Surrogate-model predictions

Ta2Ni(211) (I4/mcm) on a BaTiO3(210) (P4mm) substrate
functional: ML-estimated r²SCAN+rVV10
remark: this method failed a lab check: work of separation
interfacial work of separation: 2.71 J/m^2

LaTe(100) (Fm-3m) on a TmAu(100) (Pm-3m) substrate
functional: ML-estimated r²SCAN+rVV10
interfacial work of separation: 1.58 J/m^2

ZrTe(10-10) (P-6m2) on a ZrSi2(001) (Cmcm) substrate
functional: ML-estimated r²SCAN+rVV10
interfacial work of separation: 0.74 J/m^2

Bi2Ru2O7(100) (Fd-3m) on a NbC(100) (Fm-3m) substrate
functional: ML-estimated r²SCAN+rVV10
interfacial work of separation: 1.92 J/m^2

Al(001) on WSi2(110) (molybdenum disilicide structure)
functional: ML-estimated r²SCAN+rVV10
remark: this method has passed no lab check, and failed one on pairs that react
interfacial work of separation: 2.71 J/m^2

MgF2(100) (P4_2/mnm) on a PbSb2O6(10-11) (P-31m) substrate
functional: ML-estimated r²SCAN+rVV10
interfacial work of separation: 0.66 J/m^2

TiAl(001) (P4/mmm) on a Ce2N2Se(01-11) (P-3m1) substrate
functional: ML-estimated r²SCAN+rVV10
remark: this method failed a lab check: work of separation
interfacial work of separation: 2.88 J/m^2

Mo2GaC(0001) (P6_3/mmc) on a VNi3(112) (I4/mmm) substrate
functional: ML-estimated r²SCAN+rVV10
interfacial work of separation: 5.54 J/m^2

Ti3InN(100) (Pm-3m) on an Y3Ge5(001) (Fdd2) substrate
functional: ML-estimated r²SCAN+rVV10
interfacial work of separation: 3.79 J/m^2

Ti(10-11) (P6_3/mmc) on a K2PtCl6(111) (Fm-3m) substrate
functional: ML-estimated r²SCAN+rVV10
remark: this method failed a lab check: work of separation
interfacial work of separation: 2.26 J/m^2

Pnma Ru2Si(001) on I41md NbAs(001)
functional: ML-estimated r²SCAN+rVV10
interfacial work of separation: 4.62 J/m^2

Au(110) (Fm-3m) on a CdGeAs2(100) (I-42d) substrate
functional: ML-estimated r²SCAN+rVV10
remark: this method failed a lab check: work of separation
interfacial work of separation: 1.61 J/m^2

LaGaO3(001) (Pnma) on a Cu3VS4(110) (P-43m) substrate
functional: ML-estimated r²SCAN+rVV10
interfacial work of separation: 0.97 J/m^2

KZnF3(110) (Pm-3m) on a CaSnO3(100) (Pnma) substrate
functional: ML-estimated r²SCAN+rVV10
interfacial work of separation: 2.17 J/m^2

Mo(100) (Im-3m) on a Na3OCl(110) (Pm-3m) substrate
functional: ML-estimated r²SCAN+rVV10
remark: this method failed a lab check: work of separation
interfacial work of separation: 1.48 J/m^2

CoGe2(110) (Cmce) on a TbMg(111) (Pm-3m) substrate
functional: ML-estimated r²SCAN+rVV10
interfacial work of separation: 2.96 J/m^2

Ir3Ge7(100) (Im-3m) on a TaMoN(001) (P4/nmm) substrate
functional: ML-estimated r²SCAN+rVV10
interfacial work of separation: 1.73 J/m^2

P63/mmc AlTi4N3(0001) on F-43m CdTe(110)
functional: ML-estimated r²SCAN+rVV10
remark: this method failed a lab check: work of separation
interfacial work of separation: 2.15 J/m^2

LuIr2(111) (Fd-3m) on a NaNO3(0001) (R-3c) substrate
functional: ML-estimated r²SCAN+rVV10
remark: this method failed a lab check: work of separation
interfacial work of separation: 2.07 J/m^2

P6222 NbSi2(10-10) on P-4m2 HgCdTe2(100) [zincblende (110)]
functional: ML-estimated r²SCAN+rVV10
remark: this method failed a lab check: work of separation
interfacial work of separation: 1.58 J/m^2

Nb5Se4(100) (I4/m) on an IrF3(01-12) (R-3c) substrate
functional: ML-estimated r²SCAN+rVV10
remark: this method failed a lab check: work of separation
interfacial work of separation: 1.32 J/m^2

CuS2(100) (Pa-3) on a GaAs(100) (F-43m) substrate
functional: ML-estimated r²SCAN+rVV10
remark: this method failed a lab check: work of separation
interfacial work of separation: 1.16 J/m^2

WSi2(001) (I4/mmm) on a NiO(100) (Fm-3m) substrate
functional: ML-estimated r²SCAN+rVV10
remark: this method failed a lab check: work of separation
interfacial work of separation: 1.4 J/m^2

Cd(10-11) (P6_3/mmc) on a ZnSb(001) (Pbca) substrate
functional: ML-estimated r²SCAN+rVV10
remark: this method failed a lab check: work of separation
interfacial work of separation: 0.88 J/m^2